1. LaScₓIn₁₋ₓO₃ (x = 0.25)/LaₓBi₁₋ₓLuO₃ (x = 0.5) heterostructure (substrate: NdScO₃(001)): an ML model of a dielectric-dependent hybrid with spin–orbit coupling (remark: this method failed a lab check) conduction band offset of La₀.₅Bi₀.₅LuO₃ with respect to LaSc₀.₂₅In₀.₇₅O₃ -0.88 eV
2. Sr0.5Ca0.5SnO3/SrTiO3 on K0.5Ag0.5SbO3(001): an ML model of a dielectric-dependent hybrid with spin–orbit coupling (remark: this method failed a lab check) conduction band offset of SrTiO₃ with respect to Sr₀.₅Ca₀.₅SnO₃ -0.39 eV